Crystal  Symmetry  System  Theory  Remark  Result
Sr3InWN5  No. 4  -  ML-r²SCAN  -  energy of formation -0.9 eV/atom
Tb3Ho9Co4  P-3m1  -  ML-r²SCAN  -  plasma frequency 1.6 eV
In0.875Ga0.125As/In0.8125Al0.1875As on GaSb(110)  -  -  ML-HSE06 + spin-orbit coupling  this method failed a lab check  hole barrier from the first layer into the second 0.1 eV
O5Cu2As4  Fmm2  -  ML-r²SCAN  -  shear modulus 13 GPa
Pm-3m KMgF3(100) on P63/mmc MoTe2(0001)  -  -  ML-r2SCAN+rVV10 with HSE06 band edges  -  valence offset (film less substrate) -4.1 eV
ordered ZnGeAs1.5P0.5  No. 5  Ni substituting for Zn (Ni_Zn)  ML-HSE06  further charges may be stable  transition level above valence band (0/-1) 0.7 eV
RbBa2Nb3S5O5  No. 216  -  ML-r²SCAN  -  electronic permittivity 4.9
Ca3LaIn2  Pmc21  -  ML-r²SCAN  -  bulk modulus 33 GPa
Ta4Sb2S7  No. 2  -  ML-r2SCAN+rVV10  -  bulk modulus 60 GPa
Fm-3m BaO(100) on F-43m CuI(100)  -  -  ML-r2SCAN+rVV10 with HSE06 band edges  -  valence offset (film less substrate) -0.9 eV
Cs2CaCdCl6  No. 225  -  ML-r2SCAN+rVV10  -  mean electron mass 0.4 m_e
Pb2CrCl2F5 (4 0 -3)  No. 12  -  ML-r²SCAN  -  ionization energy 6.8 eV